Task: estimate the ML-r2SCAN meta-GGA result for Fr₃La(AsO₄)₂ (P-3m1).
Answer: energy separation to the next conduction band 1.02 eV

Task: estimate the ML-r2SCAN meta-GGA result for K2LiAlF6 (Fm-3m).
Answer: energy separation to the next conduction band 2.22 eV

Task: estimate the ML-r²SCAN+rVV10 result for HgCl (P-3m1).
Answer: energy separation to the next conduction band 2.78 eV

Q: What does ML-r²SCAN+rVV10 give for C₁₂H₉BaO₄ (C2/c)?
A: The energy separation to the next conduction band is 0.03 eV.

Q: What does ML-r²SCAN+rVV10 give for C₁₇H₁₂As₂ (Cmmm)?
A: The energy separation to the next conduction band is 0.02 eV.

Task: estimate the ML-r²SCAN+rVV10 result for C7H6S5 (P-1).
Answer: energy separation to the next conduction band 0.10 eV

Task: estimate the ML-r²SCAN+rVV10 result for (Mn12H14N2)Cl2 (P-1).
Answer: energy separation to the next conduction band 0.47 eV

Q: What does ML-r2SCAN meta-GGA give for CaAlF₅ (C222₁)?
A: The energy separation to the next conduction band is 1.34 eV.

Q: What does ML-r2SCAN meta-GGA give for RaIrF6 (R-3)?
A: The energy separation to the next conduction band is 3.26 eV.

Q: What does ML-r²SCAN+rVV10 give for C₁₂H₁₀N₂Sn₂ (P2₁)?
A: The energy separation to the next conduction band is 0.01 eV.

Task: estimate the ML-r²SCAN+rVV10 result for C₆H₈SeCuN₂ (C2/c).
Answer: energy separation to the next conduction band 0.00 eV

Task: estimate the ML-r2SCAN meta-GGA result for SiCl3F (P-3).
Answer: energy separation to the next conduction band 0.72 eV

Q: What does ML-r2SCAN meta-GGA give for NaBa₂IO₆ (P2₁/c)?
A: The energy separation to the next conduction band is 0.58 eV.

Task: estimate the ML-r²SCAN+rVV10 result for Rb₃La₃PuS₈ (R-3m).
Answer: energy separation to the next conduction band 0.14 eV

Q: What does ML-r²SCAN+rVV10 give for N8H24InSSi2 (P-1)?
A: The energy separation to the next conduction band is 0.99 eV.

Q: What does ML-r²SCAN+rVV10 give for Ge₄SiS₆ (Cc)?
A: The energy separation to the next conduction band is 0.09 eV.

Task: estimate the ML-r²SCAN+rVV10 result for CsRbSmYS4 (Pmma).
Answer: energy separation to the next conduction band 0.06 eV

Q: What does ML-r²SCAN+rVV10 give for Tl₂Sr₂USe₆ (C2/m)?
A: The energy separation to the next conduction band is 0.14 eV.

Q: What does ML-r2SCAN meta-GGA give for Ag₃NbO₄ (Pmn2₁)?
A: The energy separation to the next conduction band is 1.47 eV.

Q: What does ML-r²SCAN+rVV10 give for Mg₃SnTe₂I₄ (R-3m)?
A: The energy separation to the next conduction band is 0.37 eV.

Q: What does ML-r²SCAN+rVV10 give for CaScAgTe₃ (P2₁/m)?
A: The energy separation to the next conduction band is 0.23 eV.

Q: What does ML-r2SCAN meta-GGA give for LiCePm₂TeO₄ (R-3)?
A: The energy separation to the next conduction band is 0.26 eV.

Q: What does ML-r2SCAN meta-GGA give for Sr₂AlSbO₆ (P2₁/c)?
A: The energy separation to the next conduction band is 2.11 eV.

Q: What does ML-r²SCAN+rVV10 give for AgBiTeSe (Pnma)?
A: The energy separation to the next conduction band is 0.04 eV.